Machine-learning estimates, not calculations

According to ML-predicted HSE06, a complex of an extra Mn atom between lattice sites and Al on the Si sublattice at nearest-neighbour separation in diamond cubic Si has a binding energy (positive if they attract) (between neutral defects) of 1.69 eV.
According to ML-estimated HSE06, S on O's site next to Si on O's site in θ-Al2O3 [C2/m] (remark: shallow levels aren't counted) has a ε(+2/0) above the valence band maximum of 2.81 eV.
At the ML-estimated HSE06 level, a Mo_Hf substitution beside beryllium substituting for hafnium in monoclinic HfO2 (remark: shallow levels aren't counted) shows a E(-1/-2) − E_VBM of 3.81 eV.
At the estimated HSE06 level, Sb on the Si sublattice next to a vacancy left by a missing Si atom in 4H-SiC [P63mc] shows an energy lowering upon pairing, Sb_Si(+1) + v_Si(-4) → Sb_Si–v_Si(-3) of 2.01 eV.
According to ML-HSE06, vacancy-assisted N on O sites (with V_O) [+3] in ZrO2 [P42/nmc] (tetragonal) has a migration barrier of 1.15 eV.